Surrogate-model predictions

{"formula": "cubic TaN (100)/cubic GeTe (110) stack", "xc": "ML-r²SCAN+rVV10", "remark": "this method failed a lab check: work of separation", "work of separation [J/m²]": 1.31}
{"formula": "pyrite-type PdSb₂ (111)/rhombohedral Ba₂PCl (011̄2) stack", "xc": "ML-r²SCAN+rVV10", "remark": "this method failed a lab check: work of separation", "work of separation [J/m²]": 1.17}
{"formula": "L12 CuAu₃ (110)/hexagonal LaZn₅ (101̄0) stack", "xc": "ML-r²SCAN+rVV10", "work of separation [J/m²]": 3.5}
{"formula": "hexagonal Zr₅Al₃C (101̄0)/β-PbF₂ (110) stack", "xc": "ML-r²SCAN+rVV10", "remark": "this method failed a lab check: work of separation", "work of separation [J/m²]": 1.55}